crystal; space group; method; remark; result
cubic InN(100) with a TeO3(11-20) overlayer; -; ML-r²SCAN+rVV10; this method failed a lab check; work of separation 1.84 J/m²
Mg30 Ni1 O32 Zn1; P4/mmm; ML-r²SCAN+U; -; energy of formation -2.95 eV/atom
(1 1 1)-oriented C11 Hf2 Ta4 V15 surface; I4/mmm; ML-r2SCAN; -; surface energy 2.83 J/m2
Br9 Ca1 Fr1 H2 Pu1; P-1; ML-r²SCAN+rVV10, averaged at 300 K; -; mean hole mass 6.0 mₑ